# Predictions of a model fitted to DFT for possibly hypothetical materials

Compound	Space group	Case	Theory	Remark	Result
elemental tin (Sn)	I4₁/amd, No. 141	dilute Mn impurity	ML-r2SCAN	-	solution energy relative to the elemental solute 0.5 eV
PbSn₂SeTe₂	I4/mmm, No. 139	-	ML-HSE06 with spin-orbit coupling where it matters, over all directions	-	average electron effective mass 0.15 m_e
Ga₃ZnO(130) surface	Cmcm, No. 63	-	ML-r2SCAN	-	surface energy 0.5 J m⁻²
U2VS6	P21/c	-	ML-r2SCAN	-	predicted band gap 0.0 eV
glassy Ti₁₇.₅La₉.₉Al₉.₁O₆₃.₅	-	-	ML-r2SCAN	a learned potential made the glass	static dielectric constant 21
amorphous Zn62Ga24W14 oxide	-	-	ML-r²SCAN+rVV10	a learned potential made the glass	mass density ρm 5.8 g/cc
Tm₂NiBiO₆	C2/m, No. 12	-	ML-HSE06	4f levels left out	predicted band gap 1.1 eV
KRbMgCuGeS₄	P2/c, No. 13	-	ML-HSE06	-	optical permittivity ε_opt 4.2
AgBSn₂O₆	Cc, No. 9	-	ML-HSEsol	without LO-TO splitting	highest Γ-point phonon frequency 1140 cm⁻¹
FeAl₆ (100) [Cmcm] on GaSb (100) [F-43m], lattice match 2	-	-	ML-r²SCAN+rVV10 with HSE06 band edges	this method failed a lab check	barrier height ΦBn 0.6 eV
K2Rb2SiSnSe6	C2/m	(001) surface	ML-r²SCAN+rVV10	-	ionization potential (IP) 4.7 eV
Ba₅Sn₆Ge₄O₂₅	Pm, No. 6	-	ML-r²SCAN+U and HSE06	-	optical permittivity ε_opt 3.4
CaMg₃Ni₂H₈	P-1, No. 2	-	ML-r2SCAN	without LO-TO splitting	highest Γ-point phonon frequency 1861 cm⁻¹
CaSrMg₂Al	Imm2, No. 44	-	ML-r2SCAN	-	plasma frequency ωp 4.0 eV
KLuTl₂ZnS₆	Cmcm, No. 63	-	ML-r2SCAN	-	electronic part of the relative permittivity at the r²SCAN level 6.4
glassy Si₁₅.₄B₁₂.₃P₆.₅O₆₅.₇	-	-	ML-r²SCAN+rVV10	a learned potential made the glass	E 47 GPa
Na₃Y₃US₈	R-3m, No. 166	Na interstitial migration, ion charge: 2, path: the easiest	ML-r²SCAN+rVV10 on a learned potential's paths	-	migration barrier 0.6 eV
Be (0001) bonded to MnP-structured NiSi (210)	-	-	ML-r²SCAN+rVV10	this method failed a lab check	work of separation W_sep 2.7 J m⁻²
GaAs0.3125Sb0.6875/CdS0.5Se0.5 on AlSb(001)	-	-	ML-HSE06 + SOC	this method failed a lab check	valence band step from CdS₀.₅Se₀.₅ to GaAs₀.₃₁₂₅Sb₀.₆₈₇₅ 1.5 eV
RbNdS₂ (0001) [R-3m] deposited on GaPO₄ (0001) [P3₁21], lattice match 2	-	-	ML-r²SCAN+rVV10 with HSE06 band edges	4f levels left out	valence band step from GaPO₄ to RbNdS₂ 3.2 eV
BaLaMgSe2O8	R3	-	ML-r2SCAN	without LO-TO splitting	highest Γ-point phonon frequency 798 cm⁻¹
Cs3WO3F3	R3	-	ML-r2SCAN	-	predicted band gap 5.0 eV
ScTi₅N₆	C2/m, No. 12	neutral N vacancy (V_N), N-rich	ML-r2SCAN	-	formation enthalpy 3.4 eV
Pb (111) bonded to Ru-terminated caesium chloride-structured RuSi (111)	-	-	ML-r²SCAN+rVV10	this method failed a lab check	work of separation W_sep 1.7 J m⁻²
glassy Sn₁₄.₆Si₁₅Sr₇.₉Ti₂O₄₀N₂₀.₆	-	-	an ML model of a learned potential	-	ρ_mass 4.2 g/cc
YP (100) [Fm-3m]/Ag₂SiS₃ (001) [P2₁/c] junction	-	-	ML-r²SCAN+rVV10	this method failed a lab check	work of separation W_sep 0.8 J m⁻²
MgSnAsP	Cc	(111) surface	ML-r²SCAN+rVV10	-	surface energy 0.9 J m⁻²
AlN (0001)/HfAl₃ interface	-	-	ML-r2SCAN	-	interfacial energy 1.9 J m⁻²
Nb₁₄VPt	P4/mmm, No. 123	-	ML-r2SCAN	-	plasma frequency ωp 5.4 eV
ScTiVN3	P3m1	neutral N vacancy, N-rich	ML-r2SCAN	-	formation enthalpy 2.7 eV
LiCuSe	F-43m, No. 216	Tb-on-Li substitution (Tb_Li)	an ML model of the study of a defect (r²SCAN, against HSE06's band edges, with one trapped carrier's self-interaction removed)	further charges may be stable	defect formation energy E_f (EF at midgap, most favorable chemical potentials) 3.0 eV
CuMg₂ScO₄	P-3m1, No. 164	-	ML-r2SCAN	-	static dielectric constant κ 11